Estimates for ideal, clean interfaces

Task: estimate the ML-estimated r2SCAN+rVV10 result for a Pm-3m TbMg(111)/P6_3/mmc Mg(10-10) junction.
Answer: work of separation W_sep 1.6 J m⁻²

Q: What does ML-estimated r2SCAN+rVV10 give for a P4/nmm PaAs2(001)/P6_3/mmc K3P(0001) junction (remark: this method failed a lab check: work of separation)?
A: The work of separation W_sep is 0.4 J m⁻².

Task: estimate the ML-estimated r2SCAN+rVV10 result for a R-3m NaInSe2(10-14)/Fm-3m SrCl2(110) junction.
Answer: work of separation W_sep 0.4 J m⁻²

Q: What does ML-estimated r2SCAN+rVV10 give for a Fm-3m KCl(110)/Fm-3m CsF(110) junction?
A: The work of separation W_sep is 0.7 J m⁻².

Task: estimate the ML-estimated r2SCAN+rVV10 result for a P4_2/mnm IrO2(101)/P-3m1 MgBe2N2(10-11) junction (remark: this method failed a lab check: work of separation).
Answer: work of separation W_sep 1.6 J m⁻²

Q: What does ML-estimated r2SCAN+rVV10 give for a P-3m1 HfTe2(0001)/Cmc2_1 Si2N2O(110) junction (remark: this method failed a lab check: work of separation)?
A: The work of separation W_sep is 0.5 J m⁻².

Q: What does ML-estimated r2SCAN+rVV10 give for a Pm-3m BaMoO3(110)/P-4m2 InGaP2(112) [zincblende (110)] junction (remark: this method failed a lab check: work of separation)?
A: The work of separation W_sep is 1.2 J m⁻².

Task: estimate the ML-estimated r2SCAN+rVV10 result for P63/mmc Dy(10-10) on I4/mmm Y2BiO2(101).
Answer: work of separation W_sep 2.1 J m⁻²

Q: What does ML-estimated r2SCAN+rVV10 give for a Fd-3m Bi2Ir2O7(100)/I4/mmm NbGa3(112) junction?
A: The work of separation W_sep is 2.6 J m⁻².

Q: What does ML-estimated r2SCAN+rVV10 give for an I4/mmm WSi2(110)/Pm-3m ScPd3(100) junction?
A: The work of separation W_sep is 3.9 J m⁻².

Q: What does ML-estimated r2SCAN+rVV10 give for a P6/mmm TiB2(10-11)/Cmcm BaPd(010) junction?
A: The work of separation W_sep is 1.4 J m⁻².

Task: estimate the ML-estimated r2SCAN+rVV10 result for a R-3m Y2C(10-14)/I4/mcm Co2B(101) junction.
Answer: work of separation W_sep 3.1 J m⁻²

Task: estimate the ML-estimated r2SCAN+rVV10 result for an I4/mcm Mo2B(001)/I4_1md TaAs(001) junction.
Answer: work of separation W_sep 5.5 J m⁻²

Task: estimate the ML-estimated r2SCAN+rVV10 result for an Ia-3 Pr2O3(100)/P4/nmm TmOI(001) junction.
Answer: work of separation W_sep 0.9 J m⁻²

Q: What does ML-estimated r2SCAN+rVV10 give for a P4_132 Ta3Al2C(110)/Fd-3m Gd2Ti2O7(110) junction (remark: this method failed a lab check: work of separation)?
A: The work of separation W_sep is 2 J m⁻².

Task: estimate the ML-estimated r2SCAN+rVV10 result for a Pm-3n V3Ge(110)/Fm-3m Ir(111) junction.
Answer: work of separation W_sep 6.1 J m⁻²

Q: What does ML-estimated r2SCAN+rVV10 give for the Ni2Si(100)/Hf(0001) interface (remark: this method has passed no lab check, and failed one on pairs that react)?
A: The work of separation W_sep is 4.3 J m⁻².

Task: estimate the ML-estimated r2SCAN+rVV10 result for a Cmcm CaTi2O4(010)/Fm-3m HfN(100) junction.
Answer: work of separation W_sep 2.6 J m⁻²

Q: What does ML-estimated r2SCAN+rVV10 give for a P-42_1c Pd4S(001)/Pm-3m TmAu(100) junction?
A: The work of separation W_sep is 4.4 J m⁻².

Q: What does ML-estimated r2SCAN+rVV10 give for a R-3m Ti5Al2C3(0001)/Pm-3m KMnF3(111) junction (remark: this method failed a lab check: work of separation)?
A: The work of separation W_sep is 2.6 J m⁻².

Q: What does ML-estimated r2SCAN+rVV10 give for an Immm V3B4(001)/I4/mmm MoSi2(101) junction?
A: The work of separation W_sep is 4.6 J m⁻².

Task: estimate the ML-estimated r2SCAN+rVV10 result for a F-43m BeTe(110)/Pmc2_1 InGaN2(010) [wurtzite (10-10)] junction.
Answer: work of separation W_sep 2 J m⁻²

Task: estimate the ML-estimated r2SCAN+rVV10 result for a P6_3/mmc Hf(0001)/P-42_1c Pd4Se(100) junction.
Answer: work of separation W_sep 5 J m⁻²

Task: estimate the ML-estimated r2SCAN+rVV10 result for a Pm-3m LaZn(110)/R-3m B6As(10-11) junction (remark: this method failed a lab check: work of separation).
Answer: work of separation W_sep 3 J m⁻²

Q: What does ML-estimated r2SCAN+rVV10 give for F-43m Li2AgSb(100) on Fm-3m MgO(100)?
A: The work of separation W_sep is 0.7 J m⁻².

Q: What does ML-estimated r2SCAN+rVV10 give for Cmc21 Bi2GeO5(100) on Fdd2 Au2O3(100)?
A: The work of separation W_sep is 1.7 J m⁻².

Task: estimate the ML-estimated r2SCAN+rVV10 result for a P6/mmm LaCu2(10-11)/I4_1/amd WB(112) junction.
Answer: work of separation W_sep 3 J m⁻²

Task: estimate the ML-estimated r2SCAN+rVV10 result for a Fd-3m PrPt2(110)/Pnma CaTiO3(010) junction (remark: this method failed a lab check: work of separation).
Answer: work of separation W_sep 2.3 J m⁻²

Q: What does ML-estimated r2SCAN+rVV10 give for an I4_1/amd Mo2N(101)/P6_3/mmc NiAs(10-10) junction?
A: The work of separation W_sep is 3.7 J m⁻².

Task: estimate the ML-estimated r2SCAN+rVV10 result for a Pnma NiGe(001)/F-43m ZnS(110) junction (remark: this method failed a lab check: work of separation).
Answer: work of separation W_sep 0.8 J m⁻²

Task: estimate the ML-estimated r2SCAN+rVV10 result for Cmcm TiSi2(010) on P63/mmc Tm(0001).
Answer: work of separation W_sep 3.7 J m⁻²

Q: What does ML-estimated r2SCAN+rVV10 give for a P6_3/mmc Ti(0001)/I-42d CuBS2(101) junction (remark: this method failed a lab check: work of separation)?
A: The work of separation W_sep is 3 J m⁻².